Properties predicted by machine learning for known or invented materials (not calculations):

amorphous W0.7O0.25N0.05 (mass density 2.515 g cm⁻³) by ML-r²SCAN (remark: a learned potential made the glass) -> zero-frequency dielectric constant 17.6
amorphous Zn0.5Hf0.26In0.17Sn0.07O1.42 by ML-r²SCAN (remark: a learned potential made the glass) -> zero-frequency dielectric constant 16.0
W0.62Si0.38 glass (mass density 2.385 g cm⁻³) by ML-r²SCAN (remark: a learned potential made the glass) -> zero-frequency dielectric constant 18.0
amorphous silicon aluminum yttrium lanthanum oxynitride (Si0.59Al0.17Y0.16La0.08O1.35N0.296) by ML-r²SCAN (remark: a learned potential made the glass) -> zero-frequency dielectric constant 9.4